Compound & Method & Free energy of segregation to grain boundaries [eV] \\
\hline
Ga in Pt at 500 K & ML-r2SCAN & -0.11 \\
Ba in Mo at 700 K & ML-r2SCAN & -2.53 \\